Neural-network predictions for materials that may not exist.

ML-DFT (PBEsol) predicts that FeNTa [#129] has a bulk modulus B$_0$ of 292 GPa.
ML-DFT (PBEsol) predicts that C$_5$Nb$_5$V [#12] has a bulk modulus B$_0$ of 276 GPa.
ML-r2SCAN+rVV10 predicts that H$_{20}$C$_{25}$N$_2$Cl$_6$O$_7$ [#15] has a bulk modulus B$_0$ of 14 GPa.
ML-r2SCAN meta-GGA predicts that In$_3$Tb$_2$Te$_4$ [#164] has a bulk modulus B$_0$ of 26 GPa.